Values estimated by a neural network

When Rb3LaF6 [P21/c] is calculated with ML-DFT (r2SCAN), the electronic part of the relative permittivity at the r²SCAN level is 2.02.
We ran ML-r2SCAN+U on Y6Mo2W4O27 [Cmmm] and found that its electronic contribution to the dielectric constant is 3.90.
When LaCrRuO6 [P-1] is calculated with ML-hybrid DFT (HSE06), the electronic contribution to the dielectric constant is 5.77.
We ran ML-r2SCANh on Rb3Al10V3O24 [C2/m] and found that its electronic contribution to the dielectric constant is 2.90.
We ran ML-hybrid DFT (HSE06) on Sr7MgMn12O40 [C2/m] and found that its electronic contribution to the dielectric constant is 4.44.
When La2(SeO4)3 [C2/c] is calculated with ML-hybrid DFT (HSE06), the electronic contribution to the dielectric constant is 2.84.
When GeAs2O7 [C2/c] is calculated with ML-hybrid DFT (HSE06), the electronic contribution to the dielectric constant is 3.18.
When Li2CaO2 [P-3m1] is calculated with ML-DFT (r2SCAN), the electronic contribution to the dielectric constant is 3.10.
When Mg7NiO8 [P4/mmm] is calculated with ML-hybrid DFT (HSE06), the electronic contribution to the dielectric constant is 3.24.
We ran ML-hybrid DFT (HSE06) on Zn2SiSe4 [I-42m] and found that its electronic contribution to the dielectric constant is 5.85.
When Cs2Rb9Tl4Hg2O6F15 [P-1] is calculated with ML-DFT (r2SCAN), the electronic part of the relative permittivity at the r²SCAN level is 2.87.
When AcScO3 [Pnma] is calculated with ML-DFT (r2SCAN), the electronic part of the relative permittivity at the r²SCAN level is 4.51.
When Be3Ag2F12 [P1] is calculated with ML-DFT (r2SCAN), the electronic contribution to the dielectric constant is 3.10.
When Tl2HgGeTe4Pd4Se6 [P-1] is calculated with ML-DFT (r2SCAN), the electronic part of the relative permittivity at the r²SCAN level is 14.3.
When SrCa2S3 [P-1] is calculated with ML-DFT (r2SCAN), the electronic part of the relative permittivity at the r²SCAN level is 4.47.
We ran ML-hybrid DFT (HSE06) on barium trititanate [R-3m] and found that its electronic contribution to the dielectric constant is 4.67.